Predictions of a model fitted to DFT for possibly hypothetical materials:

AgZrSi2O7 (space group No. 5), for T = 300 K by ML-r²SCAN => four phonon percent of heat carrying phonons scattering 23.5